Machine-learning estimates for real and hypothetical materials (not simulated directly):

With ML-r²SCAN, we obtain for CuCo3Zr2 (I4mm, tetragonal) a plasma frequency of 2.8 eV.
Calculations on Y6MoIn5 (P2/m) with ML-r²SCAN yield a plasma frequency of 2.5 eV.
Calculations on SnZr4C3 (Fm-3m, cubic) with ML-r²SCAN yield a plasma frequency of 4.0 eV.
Calculations on Nb3C (Pnma, orthorhombic) with ML-r²SCAN yield a plasma frequency of 2.6 eV.
With ML-r²SCAN, we obtain for Pd17Ga2ThSr (I4/mmm, tetragonal) a plasma frequency of 3.1 eV.
With ML-r²SCAN, we obtain for InPtBa2 (Amm2, orthorhombic) a plasma frequency of 3.0 eV.
Calculations on Zr3ScAl2Os6 (P63/mmc) with ML-r²SCAN yield a plasma frequency of 2.9 eV.
Calculations on PdRh3Sb2 (Pmc2_1, orthorhombic) with ML-r²SCAN yield a plasma frequency of 2.6 eV.
Calculations on Ho2Sc3Se6 (P4) with ML-r2SCAN+rVV10 yield a plasma frequency of 3.8 eV.
Calculations on MnCu7As2Te2 (I4/mmm) with ML-r²SCAN yield a plasma frequency of 4.4 eV.
Calculations on Ni15Co4Ge (P4/mmm, tetragonal) with ML-r²SCAN yield a plasma frequency of 4.8 eV.
With ML-r²SCAN, we obtain for Nb2Cu2Te5 (Pna21) a plasma frequency of 1.3 eV.
Calculations on Sn4CuNi (P4/mmm, tetragonal) with ML-r²SCAN yield a plasma frequency of 6.3 eV.
Calculations on Al3Ga4RhW2 (P-4m2, tetragonal) with ML-r²SCAN yield a plasma frequency of 3.0 eV.
With ML-r²SCAN, we obtain for Y3Te3CuAgPd (P-6) a plasma frequency of 2.1 eV.
With ML-r²SCAN, we obtain for CaAu4As (F-43m) a plasma frequency of 3.4 eV.
With ML-r²SCAN, we obtain for ZnIrRuMn (F-43m, cubic) a plasma frequency of 3.3 eV.
With ML-r²SCAN, we obtain for RuMnCaP2 (I-4m2, tetragonal) a plasma frequency of 2.7 eV.
With ML-r²SCAN, we obtain for V5Cr4Ga (P4/mmm) a plasma frequency of 3.5 eV.
Calculations on USb4Ti8 (I4/mmm, tetragonal) with ML-r²SCAN yield a plasma frequency of 1.9 eV.
Calculations on Au4Ag3Pt (I4/mmm, tetragonal) with ML-r²SCAN yield a plasma frequency of 6.8 eV.
Calculations on U2ScRb3S6 (C2/m, monoclinic) with ML-r2SCAN+rVV10, from the Fermi surface yield a mean plasma frequency of 0.6 eV.
Calculations on Al3YGa (Cmcm, orthorhombic) with ML-r²SCAN yield a plasma frequency of 4.8 eV.
With ML-r²SCAN, we obtain for Pt6TaSc (P4/mmm, tetragonal) a plasma frequency of 2.0 eV.
Calculations on Ca2Ni3AuAl4 (P-4m2) with ML-r²SCAN yield a plasma frequency of 4.9 eV.
With ML-r²SCAN, we obtain for Rh12Y4Si (Im-3m, cubic) a plasma frequency of 4.0 eV.
With ML-r²SCAN, we obtain for YRhIn5 (P4/mmm) a plasma frequency of 5.0 eV.
With ML-r²SCAN, we obtain for SrCRh5As2 (P4/mmm) a plasma frequency of 3.5 eV.
With ML-r2SCAN, from the Fermi surface, we obtain for MnRhSn (Ima2) a mean plasma frequency of 3.0 eV.
With ML-r²SCAN, we obtain for Pt2SrGeSb (P2_1/m, monoclinic) a plasma frequency of 4.4 eV.
With ML-r²SCAN, we obtain for MgCaSr (Pnma, orthorhombic) a plasma energy in r2SCAN of 3.1 eV.
Calculations on Sn4Ni4Fe4Sb13 (Cm, monoclinic) with ML-r²SCAN yield a plasma frequency of 2.1 eV.